Machine-learning estimates for possibly hypothetical materials (not simulated directly):

[ML-r²SCAN+rVV10] glassy Al0.67Si0.33O1.295N0.247 (remark: a learned potential made the glass): E-modulus = 145 GPa
[ML-HSE06+SOC] interface of In0.75Ga0.25As0.5Sb0.5 with InGaSb (In content 25%), (001) orientation, at the in-plane lattice constant of InAs (remark: this method failed a lab check): ΔEc (In0.25Ga0.75Sb relative to In0.75Ga0.25As0.5Sb0.5) = 0.50 eV
[ML-r²SCAN] Ba6 V3 Y1 [P2_1/m], neutral vanadium vacancy defect, V-rich: E_form = 0.64 eV
[ML-r²SCAN+rVV10] ML MoS2 supported on NbSe2: unrelaxed work of adhesion = 0.30 J/m2
[ML-r²SCAN] In1 Pt1 [Pm-3m], In_Pt–Pt_In double antisite, charge: 0: energy cost of swapping two nearby atoms = 1.46 eV
[ML-r²SCAN] Ac5 Ir5 O3 P5 S2 [P4/nmm]: plasma frequency ωp = 2.89 eV
[ML-r²SCAN+rVV10] Sr3O4 [P1]: bulk elastic modulus = 82 GPa
[ML-r²SCAN] Pd, dilute-limit Al incorporation: impurity solution energy relative to its pure element = -2.68 eV
[an ML model of the study of a defect (r²SCAN, against HSE06's band edges, with one trapped carrier's self-interaction removed)] Ag2HfTeO6 [R3], Rh on Te's site (remark: further charges may be stable): ΔEf of the defect at midgap under optimal growth conditions for its formation = 2.58 eV
[ML-r²SCAN with HSE06 band edges] O26 P6 Rb3 Ru4 Tm1 [R-3], gold incorporated on the oxygen sublattice (remark: further charges may be stable; 4f levels left out): (0/−1) thermodynamic transition level above the valence band edge = 1.86 eV
[ML-r²SCAN+rVV10 with HSE06 band edges] ML PtSe2 supported on Os(10-10) (remark: this method failed a lab check): φBn = 1.30 eV
[ML-r²SCAN+rVV10] glassy Ba0.53Si0.47O0.98N0.327 (remark: a learned potential made the glass): gravimetric density = 4.52 g cm⁻³